# Surrogate-model predictions for possibly hypothetical materials (not simulated directly)

Formula  Symmetry  Theory  Intrinsic resistivity at 300 K [micro-ohm cm]
CuAu5  P6/mmm  ML-PBEsol + spin-orbit coupling  6.0
Fe5V20Mg4B6P10  I-4m2, #119  ML-r²SCAN  102